interface of GaSb0.25As0.75 with AlP0.125As0.875, coherently strained to (001)-oriented GaAs / ML-HSE06+SOC (remark: this method failed a lab check) / electron barrier from the first layer into the second -0.02 eV
film of tetragonal NbRu(101) on orthorhombic BaCO3(100) / ML-r2SCAN+rVV10 with HSE06 band edges (remark: this method failed a lab check) / electron barrier 2.23 eV
orthorhombic YCrO3(100) with a cubic BaF2(111) overlayer / ML-r2SCAN+rVV10 with HSE06 band edges / valence offset (film less substrate) -3.75 eV
NASICON-type NaHf2(AsO4)3, N substitutional on As / ML-r2SCAN with HSE06 band edges (remark: further charges may be stable) / transition level above valence band (0/-1) 3.28 eV
triclinic ordered Sn0.5Ge0.5OF2 (P-1, No. 2) / ML-HSE06 / predicted band gap 4.39 eV
amorphous Ta24Sn58Se18 / ML-r2SCAN+rVV10 (remark: a learned potential made the glass) / formation energy 0.00 eV/atom
tetragonal O7 S3 Si2 Y4 (I41/amd, No. 141), La substitutional on Y, in the growth that favours it most / ML-r2SCAN with HSE06 band edges (remark: further charges may be stable) / formation energy with Fermi level in mid gap 0.16 eV
Tl3NpSe2S2 (Fmm2) / ML-HSE06 / predicted band gap 0.67 eV
Ga(010) on Ti5Si3(10−10) (Mn5Si3 structure) / ML-r2SCAN+rVV10 (remark: this method failed a lab check) / work of separation 2.62 J/m²
Pd3Ir/a-ZrO2 / ML-r2SCAN (remark: a learned potential made the glass; this method failed a lab check) / effective work function 4.78 eV
glassy Ge45Te42Sn13 / ML-r2SCAN+rVV10 (remark: a learned potential made the glass) / Young's modulus 34.3 GPa
RhBi on β-Ga2O3(100) / ML-r2SCAN with HSE06 band edges (remark: this method failed a lab check) / electron barrier 0.57 eV
Ca6ZnCu3Si4Sn6Rh8 (Pm) / ML-r2SCAN / predicted band gap 0.00 eV
triclinic As1 Li2 O6 V1 (P-1, No. 2), As–V antisite pair, charge: 0 / ML-r2SCAN / energy to exchange two nearby atoms 0.92 eV
interface of Ga0.625In0.375As with In0.3125Al0.6875As0.5Sb0.5, coherently strained to (001)-oriented In0.25Al0.75As / ML-HSE06+SOC (remark: this method failed a lab check) / hole barrier from the first layer into the second -0.32 eV
Ba7NiF16 (Pnna) / ML-HSE06 / electronic permittivity 2.25